Within ML-r2SCAN and HSE06, KAcW<sub>2</sub>O<sub>8</sub> [C2/m, No. 12] is found to have a high-frequency dielectric constant ε<sub>∞</sub> of 3.6.
crystalline MoScC2 on amorphous ZrO2 was studied in ML-r2SCAN meta-GGA (remark: a learned potential made the glass; this method failed a lab check), where its EWF equals 4.0 eV.
The (331) face of LuPdBi [F-43m, No. 216] was studied in ML-r2SCAN+rVV10, where its vacuum work function equals 3.8 eV.
The (213) face of InGe<sub>2</sub>Bi [I-42d, No. 122] was studied in ML-r2SCAN meta-GGA, where its meta-GGA (r2SCAN) adsorption energy for *H equals 0.0 eV.
Within ML-r2SCAN meta-GGA, the (01-11) face of Sc<sub>2</sub>Rh<sub>3</sub>Ge [P3m1, No. 156] is found to have a vacuum work function of 3.8 eV.
Li<sub>3</sub>Mg<sub>2</sub>FeO<sub>6</sub> [P2<sub>1</sub>, No. 4] was studied in ML-r2SCAN+U and HSE06, where its static k value equals 14.
A barium substitutional on potassium in palmierite (potassium lead sulfate) (in the growth that favours it most) was studied in ML-r2SCAN with HSE06 band edges (remark: further charges may be stable), where its formation energy for E<sub>F</sub> in the middle of the band gap equals 0.3 eV.
AuGeTe<sub>2</sub> [P4<sub>2</sub>/mbc, No. 135] was studied in ML-r2SCAN+rVV10, where its estimated band gap E<sub>g</sub> equals 0.0 eV.
amorphous Lu80Bi14Nb6 oxide was studied in ML-r2SCAN+rVV10 (remark: a learned potential made the glass), where its ΔE<sub>f</sub> equals -3.4 eV atom⁻¹.
Bi2Hg3S2Cl8 [C2/m] was studied in ML-r2SCAN+rVV10 (remark: without LO-TO splitting), where its highest-frequency Γ mode without LO–TO splitting equals 343 1/cm.
cubic Si(111) with a cubic RbHgF<sub>3</sub>(110) overlayer was studied in ML-r2SCAN+rVV10 with HSE06 band edges, where its barrier height for holes going from RbHgF<sub>3</sub> to Si equals -1.5 eV.
The (210) face of Nb<sub>2</sub>MnOs [Fm-3m, No. 225] was studied in ML-r2SCAN meta-GGA, where its meta-GGA (r2SCAN) adsorption energy for *O equals -2.4 eV.
the In<sub>0.0625</sub>Al<sub>0.6875</sub>Ga<sub>0.25</sub>N/In<sub>0.1875</sub>Al<sub>0.4375</sub>Ga<sub>0.375</sub>N interface on a (10−10) AlN substrate was studied in ML-HSE06 with spin–orbit coupling (remark: this method failed a lab check), where its barrier height for electrons going from In<sub>0.0625</sub>Al<sub>0.6875</sub>Ga<sub>0.25</sub>N to In<sub>0.1875</sub>Al<sub>0.4375</sub>Ga<sub>0.375</sub>N equals -0.6 eV.
Na3NiTe2Pb2Se [C2/m] was studied in ML-r2SCAN+rVV10, where its heat of formation equals -0.7 eV atom⁻¹.
The (10-14) face of GaDyAl<sub>2</sub>O<sub>6</sub> [R32, No. 155] was studied in ML-r2SCAN meta-GGA (remark: 4f levels left out), where its valence band maximum below the vacuum level equals 6.8 eV.
Au<sub>2</sub>Nb<sub>3</sub>Se<sub>6</sub> [P6<sub>3</sub>/mmc, No. 194] was studied in ML-r2SCAN meta-GGA, where its G equals 28 GPa.